# Properties predicted by machine learning for materials that may not exist (not calculations)

Within ML-r2SCAN+rVV10 and r2SCAN, CaLa2Te4 (I-42d) is found to have a mean longitudinal polar phonon of 18.8 meV.

Within ML-r2SCAN, Co4RhGa5 (P4/mmm) is found to have a hydrostatic bulk modulus of 189 GPa.

Within ML-r2SCAN+rVV10 shifted to the HSE06 gap, C₈H₂Cl₄Se₂ (C2/c) is found to have a birefringence at long wavelengths of 0.38.

Within ML-r2SCAN+U, Ba3CdMo2O9 (P-3m1) is found to have an estimated least direct gap slope with log volume of 1.70 eV.

Within ML-r2SCAN, SrTiAs₂S₈ (C2/m) is found to have an electron polaron mass of 1.83 m_e.

Within ML-r2SCAN, Zn₃AsTe₂ (Cc) is found to have an interband ε2 (0.5 eV) of 23.4.

CuEuGe₂O₆ (C2/c) was studied in ML-r2SCAN+U, where its magnetisation equals 0.576 T.

La₈CoTe₇ (Fm3̄m) was studied in ML-r2SCAN+rVV10, where its magnetisation equals 0.016 T.

Ni₂AuZn₂ (C2/m) was studied in ML-r2SCAN, where its reflectance (633 nm) equals 57.1 %.

Within ML-r2SCAN, Hf2NiSn3 (P4mm) is found to have a daylight through a 10 nm film of 20.7 %.

Within ML-r2SCAN, Y₂IrGe₄ (Imm2) is found to have an absorption of a small sphere in water (400 to 700 nm) of 13.3 μm²/μm³.

Sc₄PdAg₂Ca (R3̄m) was studied in ML-r2SCAN, where its elastic constant (C44) equals 23.3 GPa.